Properties predicted by machine learning for materials that may not exist (not first-principles results).

We ran ML-r2SCAN+rVV10 on bilayer AuLiF4 (remark: this method failed a lab check) and found that its interfacial work of separation is 0.310 J/m^2.
When bilayer MnPTe3 is calculated with ML-r2SCAN+rVV10 (remark: this method failed a lab check), the interfacial work of separation is 0.286 J/m^2.
When bilayer InSiS3 is calculated with ML-r2SCAN+rVV10 (remark: this method failed a lab check), the interfacial work of separation is 0.242 J/m^2.
When bilayer Pb5Se2I6 is calculated with ML-r2SCAN+rVV10 (remark: this method failed a lab check), the interfacial work of separation is 0.219 J/m^2.
When bilayer CrGaTe3 is calculated with ML-r2SCAN+rVV10 (remark: this method failed a lab check), the interfacial work of separation is 0.273 J/m^2.
We ran ML-r2SCAN+rVV10 on bilayer AlNiSe4 (remark: this method failed a lab check) and found that its interfacial work of separation is 0.369 J/m^2.
We ran ML-r2SCAN+rVV10 on bilayer CoTeSe (remark: this method failed a lab check) and found that its interfacial work of separation is 0.725 J/m^2.
We ran ML-r2SCAN+rVV10 on bilayer TaTe4Br (remark: this method failed a lab check) and found that its interfacial work of separation is 0.300 J/m^2.
When bilayer V2NiSe4 is calculated with ML-r2SCAN+rVV10 (remark: this method failed a lab check), the interfacial work of separation is 0.375 J/m^2.
When bilayer Ta2O5 is calculated with ML-r2SCAN+rVV10 (remark: this method failed a lab check), the interfacial work of separation is 0.434 J/m^2.
We ran ML-r2SCAN+rVV10 on bilayer CuTe2Br (remark: this method failed a lab check) and found that its interfacial work of separation is 0.314 J/m^2.
When bilayer CrSbS4 is calculated with ML-r2SCAN+rVV10 (remark: this method failed a lab check), the interfacial work of separation is 0.272 J/m^2.